# Learned estimates of DFT results for known or invented materials

formula  functional  remark  electron barrier [eV]
monolayer WS2 contacted by VTe2  ML-r2SCAN+rVV10 with HSE06 band edges  this method failed a lab check  1.06
monolayer PtS2 contacted by Pd(111)  ML-r2SCAN+rVV10 with HSE06 band edges  this method failed a lab check  1.26
monolayer PtS2 on Ti(10-10)  ML-r2SCAN+rVV10 with HSE06 band edges  this method failed a lab check  2.02
monolayer MoTe2 contacted by NiSi2(111)  ML-r2SCAN+rVV10 with HSE06 band edges  this method failed a lab check  0.61
monolayer GeSe contacted by Ta(110)  ML-r2SCAN+rVV10 with HSE06 band edges  this method failed a lab check  1.06
monolayer ZrNCl on Ti2CCl2  ML-r2SCAN+rVV10 with HSE06 band edges  this method failed a lab check  0.27
monolayer α-In2Se3 (tetrahedral In down) contacted by NiSi2(110)  ML-r2SCAN+rVV10 with HSE06 band edges  this method failed a lab check  0.57
monolayer GeS contacted by RhTe2  ML-r2SCAN+rVV10 with HSE06 band edges  this method failed a lab check  1.71
monolayer HfS2 contacted by Al(111)  ML-r2SCAN+rVV10 with HSE06 band edges  this method failed a lab check  0.28
monolayer SnSe2 contacted by TiN(100)  ML-r2SCAN+rVV10 with HSE06 band edges  this method failed a lab check  0.01
monolayer InSe contacted by Cu(110)  ML-r2SCAN+rVV10 with HSE06 band edges  this method failed a lab check  0.18